The numbers that follow are not calculations or measurements: all are machine-learned estimates of what the specified method would give. Some random noise has been added.

Note that the ML-predicted HSE06 defect-pair binding energy for one vanadium atom in place of a host Si atom next to a single Cl interstitial in 4H-SiC (remark: all defects neutral) is about 3.5 eV.
The ML-predicted HSE06 result for the binding energy (energy released when two neutral defects form a neutral pair) of monolayer WSe2 with the W monovacancy sitting right next to Mg substituting for W is about 0.7 eV.
As for the first-neighbour pair formed by Hf substituting for Zr and an extra Li atom between lattice sites in zircon, ZrSiO4, the binding energy (separated minus paired, all defects neutral) with ML-predicted HSE06 comes out at 1.3 eV.
Note on the defect formed when the V_Mo defect captures interstitial Pd in bulk 2H-MoS2: binding energy (cost of moving the two defects far apart, all species neutral) with ML-predicted HSE06 is about 2.9 eV.
Estimated binding energy (neutral pair relative to its separate neutral parts, positive if bound) for Sb substituting for N and Sc at an interstitial site on neighbouring sites in β-Si3N4 (ML-predicted HSE06): -0.26 eV.
Question: For Al occupying one Ga site directly beside a vacant O site in InGaZnO4, what is the neutral-state binding energy in ML-predicted HSE06? Answer: -0.2 eV.
Note on one Mo atom in an interstitial position and the Bi-on-P substitution in adjacent positions in the InP lattice (remark: all defects neutral): defect-pair binding energy with ML-predicted HSE06 is about 0.3 eV.
For the pair binding strength (energy by which the neutral pair lies below its separate neutral constituents) for the nearest-neighbour pair of interstitial Ag and a single Cl atom replacing O in θ-Al2O3, the ML-predicted HSE06 value is -0.76 eV.
